Crystal & Method & Remark & Estimated optical band gap (Tauc) [eV] \\
\hline
amorphous La-Si-Hf-O-N (cation ratio La:Si:Hf = 43:32:25, N/(N+O) = 0.11) & ML-r2SCAN with HSE06's shift & a learned potential made the glass; this method failed a lab check & 4.71 \\
amorphous Ta–Te–Se (15 at.% Ta, 47 at.% Te and 38 at.% Se) & ML-r2SCAN with HSE06's shift & a learned potential made the glass; this method failed a lab check & 0.93 \\
amorphous Ba$_{0.69}$Si$_{0.19}$La$_{0.12}$O$_x$ & ML-r2SCAN with HSE06's shift & a learned potential made the glass; this method failed a lab check & 4.41 \\
amorphous Sc$_{0.65}$Pb$_{0.21}$Si$_{0.14}$O$_x$ & ML-r2SCAN with HSE06's shift & a learned potential made the glass; this method failed a lab check & 4.01 \\
amorphous B68Hf32 oxide & ML-r2SCAN with HSE06's shift & a learned potential made the glass; this method failed a lab check & 6.26 \\
amorphous Hf-Al-Ca-O-N (cation ratio Hf:Al:Ca = 66:21:13, N/(N+O) = 0.26) & ML-r2SCAN with HSE06's shift & a learned potential made the glass; this method failed a lab check & 3.92 \\
amorphous LaBiO$_x$ (La:Bi = 57:43) & ML-r2SCAN with HSE06's shift & a learned potential made the glass; this method failed a lab check & 3.32 \\
amorphous Sb–Te–S (48 at.% Sb, 29 at.% Te and 23 at.% S) & ML-r2SCAN with HSE06's shift & a learned potential made the glass; this method failed a lab check & 0.70 \\
amorphous In–Ge–Se–S (47 at.% In, 15 at.% Ge, 5 at.% Se and 33 at.% S) & ML-r2SCAN with HSE06's shift & a learned potential made the glass; this method failed a lab check & 0.50 \\
amorphous Ge–Sb–Te–Se (31 at.% Ge, 30 at.% Sb, 30 at.% Te and 9 at.% Se) & ML-r2SCAN with HSE06's shift & a learned potential made the glass; this method failed a lab check & 0.37 \\
amorphous Sr$_{0.39}$B$_{0.3}$P$_{0.31}$O$_x$ & ML-r2SCAN with HSE06's shift & a learned potential made the glass; this method failed a lab check & 6.86 \\
amorphous Hf-La-Y-O-N (cation ratio Hf:La:Y = 53:35:12, N/(N+O) = 0.25) & ML-r2SCAN with HSE06's shift & a learned potential made the glass; this method failed a lab check & 3.64 \\
amorphous TaAlO$_x$ (Ta:Al = 79:21) & ML-r2SCAN with HSE06's shift & a learned potential made the glass; this method failed a lab check & 4.75 \\
amorphous Mg-Si-O-N (cation ratio Mg:Si = 52:48, N/(N+O) = 0.44) & ML-r2SCAN with HSE06's shift & a learned potential made the glass; this method failed a lab check & 4.60 \\
amorphous AlNaO$_x$ (Al:Na = 89:11) & ML-r2SCAN with HSE06's shift & a learned potential made the glass; this method failed a lab check & 5.38 \\
amorphous Al-Y-B-O-N (cation ratio Al:Y:B = 78:12:10, N/(N+O) = 0.2) & ML-r2SCAN with HSE06's shift & a learned potential made the glass; this method failed a lab check & 5.01 \\